Learned estimates of DFT results for known or invented materials:

## a-Si19Sb20Te42Se19 (at.%)
ML-r2SCAN+rVV10 results
remark: a learned potential made the glass
dens.: 4.73 g/cc

## a-Ga3As21Sb15Se61 (at.%)
ML-r2SCAN+rVV10 results
remark: a learned potential made the glass
dens.: 4.75 g/cc

## a-Ge17As11Se72 (at.%)
ML-r2SCAN+rVV10 results
remark: a learned potential made the glass
dens.: 4.20 g/cc

## amorphous Si57Th43 oxynitride with 62% N
ML-r2SCAN+rVV10 results
remark: a learned potential made the glass
dens.: 5.91 g/cc

## amorphous Sn48In39W13 oxide
ML-r2SCAN+rVV10 results
remark: a learned potential made the glass
dens.: 6.78 g/cc

## amorphous Ta70La24As6 oxide
ML-r2SCAN+rVV10 results
remark: a learned potential made the glass
dens.: 7.24 g/cc

## a-ZrO2-HfO2-SiO2 (molar ratio 67:23:10)
ML-r2SCAN+rVV10 results
remark: a learned potential made the glass
dens.: 6.13 g/cc

## a-Al2O3–Sc2O3–HfO2 (36.4 mol% Al2O3, 28.9 mol% Sc2O3, 34.7 mol% HfO2)
ML-r2SCAN+rVV10 results
remark: a learned potential made the glass
dens.: 5.01 g/cc